Wherever a method is named below, the value is a machine-learned estimate of what it would give, not a calculation or measurement. Some random noise has been added.

Next is CoAl(110) on WSi-ended W5Si3(110) (W5Si3 structure) with a sheet density of 8.2e14 S atoms per cm² trapped beneath the film (remark: not checked against measurements), where ML-r2SCAN puts the interfacial work of separation at about 0.9 J/m².
The value we adopt for the ML-r2SCAN+rVV10 relaxed work of separation (cost per unit area of detaching the film, with the impurity on the more favourable face) of the Ni(111)/spinel-type ZnAl2O4(001) interface with a sheet density of 6.2e14 O atoms per cm² (remark: this method failed a lab check: a work of adhesion's change between two substrates) is 1.08 J/m2.
In the case of Os(0001) bonded to GeO2(110) (rutile structure) with Cl at 3/4 monolayer coverage in between (remark: this method failed a lab check: a work of adhesion's change between two substrates), the work of separation (relaxed separated slabs minus the joined interface, per unit area, with the impurity on its preferred side) from ML-r2SCAN+rVV10 is 0.5 J/m².
For reference, the ML-r2SCAN+rVV10 relaxed work of separation (cost per unit area of detaching the film, with the impurity on the more favourable face) for an interface holding Mg impurities at 8.1e14 cm⁻² between AgMg(110) and ZrO2(111) (baddeleyite structure) (remark: this method failed a lab check: a work of adhesion's change between two substrates) is about 1.4 J/m².
Going by ML-r2SCAN, the separation energy per unit area (after relaxation, impurity kept on the side that minimizes the energy) for the Os(0001)/fluorite-type CaF2(111) interface after the addition of B at 6.7 atoms per nm² (remark: not checked against measurements) should be about 0.8 J/m2.
For the interface between Sb(0001) and TiSi(210) (FeB structure) containing 5.5 H atoms per square nanometre (remark: not checked against measurements), ML-r2SCAN gives the relaxed work of separation (cost per unit area of detaching the film, with the impurity on the more favourable face) as 0.7 J/m2.
When the Au(001)/scheelite-type CaMoO4(001) interface after the addition of 1.08 ML of B (remark: this method failed a lab check: a work of adhesion's change between two substrates) is treated with ML-r2SCAN+rVV10, the relaxed work of separation is about 0.8 J/m2.
For the TiAl(101)/IrO2(100) (rutile structure) stack with F at 1.4 atoms per nm² between the layers (remark: this method has passed no lab check, and failed one on pairs that react), ML-r2SCAN+rVV10 gives the work of separation after relaxation as about 5.39 J/m2.
Within the ML-r2SCAN approximation, the separation energy per unit area (after relaxation, impurity kept on the side that minimizes the energy) for an interface holding S impurities at 2.6e14 cm⁻² between Pd(111) and polar orthorhombic hafnia-type ZrO2(210) (remark: not checked against measurements) takes the value about 0.57 J/m2.
Question: For the Pb(111)/Pb-ended tetragonal perovskite-type PbTiO3(100) junction incorporating 1.1e15 atoms/cm² of C (remark: this method failed a lab check: a work of adhesion's change between two substrates), what is the separation energy per unit area (after relaxation, impurity kept on the side that minimizes the energy) in ML-r2SCAN+rVV10? Answer: 0.43 J/m2.
The ML-r2SCAN+rVV10 relaxed separation work for Nb(110) deposited over B at a coverage of 0.71 ML on TiAl-ended Ti3AlN(111) (antiperovskite structure) (remark: this method has passed no lab check, and failed one on pairs that react) is 5.19 J/m².
System: the Ni(111)/tetragonal zirconia-type ZrO2(001) interface after the addition of H at 7.7 atoms per nm² (remark: this method failed a lab check: a work of adhesion's change between two substrates); functional: ML-r2SCAN+rVV10; relaxed work of separation (cost per unit area of detaching the film, with the impurity on the more favourable face): 0.8 J/m².
For a film of Sn(100) on rock salt-type VN(001) with a sheet density of 2.7e14 C atoms per cm² at the interface (remark: not checked against measurements), the separation energy per unit area (after relaxation, impurity kept on the side that minimizes the energy) at the ML-r2SCAN level of theory is 1.2 J/m².
With the ML-r2SCAN functional, the relaxed film-substrate work of separation for the interface between RuAl(110) and orthorhombic perovskite-type LaScO3(001) containing 6.4e14 B atoms per square centimetre (remark: not checked against measurements) works out to 2.0 J/m2.
